Approximate values: calculated results with some random noise added.

Estimated (-/+) level relative to the valence band maximum for the As-Ge pair (As_Si–Ge_Si) in quartz (SiO2) (P3221) (approximate DFT-r2SCAN): about 3.25 eV.
The lowest energy found at a separation of 4.35 Å relative to the nearest-neighbor pair (charge state 0) obtained with approximate DFT-r2SCAN for a vacancy of C next to a vacancy of C in 4H-SiC (P63mc) is 1.69 eV.
For the B-C pair (B_Ge–C_Ge) in Ge, the binding energy Eb (neutral defects, positive = bound) at the approximate DFT-HSE06 level of theory is -0.55 eV.
For the In0.3125Ga0.6875As0.8125P0.1875/InP interface on a (001) InP substrate, the barrier height for holes going from In0.3125Ga0.6875As0.8125P0.1875 to InP at the approximate HSE06 with spin–orbit coupling level of theory is about 0.60 eV.
Note that the approximate HSE06 with spin–orbit coupling segregation energy E_seg from the bulk for the Ga-on-Si substitution with 7 Ti and 2 Si neighbours in the film of the a-Ti0.50Si0.50-on-Si contact (site 8, sample 15) is -0.5 eV.
In approximate DFT-HSE06, the partition energy ΔE_part (in Ge relative to in Si) associated with substitutional In on Ge or Si sites at the Ge/Si(111) interface (impurity sheet density 1.95×10¹⁴ cm⁻²) is -0.45 eV.
